# Estimates from a network trained on simulations for materials that may not exist (not first-principles results)

- Zr3SiO8 (space group C2/m, no. 12), temperature: 300: ML-r2SCAN average lattice thermal conductivity κL at room temperature without isotope scattering (Boltzmann transport equation, r2SCAN) 5.1 W/m·K